Crystal & Symmetry & Functional & E$_{coh}$ [eV/atom] \\
\hline
Hf$_5$InB$_5$ & P$\bar{3}$, trigonal & ML-r²SCAN & 6.7 \\
ScCu4Fe & Pmmm & ML-r²SCAN & 4.1 \\
Ru$_5$Sm$_4$Al & P4/mmm, tetragonal & ML-r²SCAN & 5.5 \\
Hg$_2$ZnTe$_2$S & Cmc2$_1$, orthorhombic & ML-r2SCAN+rVV10 & 2.2 \\
Li$_3$Ga$_6$Bi$_2$Ir$_3$Pd$_4$ & P$\bar{3}$m1, trigonal & ML-r2SCAN+rVV10 & 4.3 \\
SrCaAg$_2$Cl$_6$ & R3, rhombohedral & ML-r2SCAN+rVV10 & 3.8 \\
La2Fe17 & R-3m & ML-r²SCAN & 4.5 \\
apatite-type Ba$_5$V$_3$O$_{12}$F & - & ML-r²SCAN & 6.1 \\